Estimates, from a fitted model

Columns: ML-estimated band gap [electronvolts]; ML-estimated enthalpy of formation ΔH_f [eV/atom]
NiS6Ta2 is 0.56 -0.9
Zn0.6Hg0.4O is 2.4 -1.2
K1.2Rb0.8CdSbS4H is 2.6 -0.8
BaCaAs2O7 is 4.9 -2.4
SiC0.95P0.05 is 2.4 -0.35
Mg0.9Cd0.1PtTeO6 is 2.6 -1.4
LiCu3Ti0.9Nb0.1Te4 is 1.3 -0.51
Bi8ClLaO18V2 is 2.6 -1.8
ReSSe0.2Te0.8 is 1.0 -0.43
SrFeSiO4 is 3.1 -2.9
Zr0.95Hf0.05O2 is 5.3 -3.8
rhombohedral AgBiO2 [R-3m] is 2.1 -0.8
Sm0.3Pr0.7FeO3 is 2.0 -2.8
Cs2Gd2P2Se9 is 2.3 -1.2
Li3Sb7S12 is 1.6 -0.54
Mg4GeSe6 is 2.5 -1.1
BaLi0.3Na0.7Sb is 1.0 -1.0
Mn1.8V0.2SbN3 is 1.5 -0.23
Ni0.7Fe0.3O is 2.9 -1.3
LaTi3N5 is 1.1 -1.7
RbTa3Se2O12 is 3.9 -2.3
SCl2O6 is 4.4 -0.31
Ag3SCl is 1.2 -0.29
Ba2Bi1.5Y0.5Se3O2 is 1.3 -1.9